| Crystal | Symmetry | Case | Theory | Remark | Result |
|---|---|---|---|---|---|
| junction between LaGaO₃ and SrSn₀.₅Zr₀.₅O₃ grown on KTaO₃(001) | - | - | an ML model of a dielectric-dependent hybrid with spin–orbit coupling | this method failed a lab check | valence band offset Ev(first layer) − Ev(second layer) 0.65 eV |
| Pb₇TiO₁₆ | Immm, orthorhombic | - | ML-DFT (r2SCAN) | - | estimated band gap Eg 0.13 eV |
| Y₂ScTa₃C₂N | P6₃/mmc, hexagonal | - | ML-DFT (r2SCAN) | - | electrical resistivity at 300 K 55 μΩ cm |
| ScPdSb(110) [F4̄3m]/Na₂S(111) [Fm3̄m] heterointerface | - | - | ML-r2SCAN+rVV10 with HSE06 band edges | - | valence band offset Ev(film) − Ev(substrate) 2.95 eV |
| TiCrSiC | P3̄m1, trigonal | - | ML-DFT (r2SCAN) | - | estimated band gap Eg 0.00 eV |
| MgB₄PbSe₂(1 0 0) | P2/c, monoclinic | - | an ML model of the study of adsorption in HSE06 (starting from r2SCAN+rVV10's structures) | - | E_ads(O) from HSE06 1.28 eV |
| La2Hf3Te2 | I4/mmm | - | ML-r2SCAN+rVV10 | - | bulk modulus B0 71 GPa |
| Li₂Te(111) [Fm3̄m]/Sc₂Se₃(001) [Fddd] heterointerface | - | - | ML-r2SCAN+rVV10 with HSE06 band edges | - | valence band offset Ev(film) − Ev(substrate) -0.14 eV |
| Hg2NBr | Pmma | - | ML-r2SCAN+rVV10 | - | mh 0.69 m_0 |
| LaHf3N4 | P63/mmc | (10-16) surface | ML-DFT (r2SCAN) | - | vacuum work function 2.62 eV |
| ZrSe₃ monolayer contacted by NbS₂ | - | - | ML-r2SCAN+rVV10 | - | unrelaxed interfacial cleavage energy 0.33 J/m2 |
| DyH₂(111) [Fm3̄m]/AlInAs₂(001) [P4̄m2] [zincblende (100)] stack | - | - | ML-r2SCAN+rVV10 | this method failed a lab check | work of separation 1.22 J/m2 |
| Mo₄BAs | P4/mcc, tetragonal | - | ML-DFT (r2SCAN) | - | Drude plasma frequency 4.56 eV |
| RaCa₂Y₆O₁₂ | P6̄, hexagonal | - | ML-DFT (r2SCAN) | - | ε∞ 3.97 |
| Pd(110) [Fm3̄m]/YNiSb(110) [F4̄3m] stack | - | - | ML-r2SCAN+rVV10 | this method failed a lab check | work of separation 3.53 J/m2 |
| junction between β-Ga₀.₇₅Al₁.₂₅O₃ and β-Al₁.₂₅In₀.₂₅Ga₀.₅O₃ grown on β-Ga₂Te₃(001) | - | - | an ML model of a dielectric-dependent hybrid with spin–orbit coupling | this method failed a lab check | conduction band offset Ec(second layer) − Ec(first layer) -0.37 eV |
| ZrTiMo₄Rh₁₀ | P2₁/c, monoclinic | - | ML-DFT (r2SCAN) | - | estimated band gap Eg 0.00 eV |
| AlSb/Cd0.3125Mg0.6875Te on CdTe(110) | - | - | ML-HSE06 with spin–orbit coupling | this method failed a lab check | conduction band offset Ec(second layer) − Ec(first layer) 0.21 eV |
| Cs₄K₇RbPd₆C₁₂ | P1, triclinic | - | ML-DFT (r2SCAN) | without LO-TO splitting | highest-frequency Γ mode without LO–TO splitting 1963 cm⁻¹ |
| Hf₄MgZrGa₂N₂ | Cmmm, orthorhombic | - | ML-DFT (r2SCAN) | - | ΔEf -1.02 eV/atom |
| CsK₂Cu₃As₂ | R3̄m, rhombohedral | - | ML-DFT (r2SCAN) | - | clamped-ion permittivity ε∞ computed with the r2SCAN functional 6.86 |
| SrSiO3 | P21/c | (001) surface, from the bulk band edges | ML-DFT (r2SCAN) | - | ionization potential (IP) 6.13 eV |
| P4/mmm CoPt(100) on P-4m2 AlGaAs2(100) [zincblende (110)] | - | - | ML-r2SCAN+rVV10 with HSE06 band edges | this method failed a lab check | n-type Schottky barrier 0.96 eV |
| V4Co2N | Fd-3m | - | ML-DFT (r2SCAN) | - | αV/3 at 300 K 7.3 10⁻⁶/K |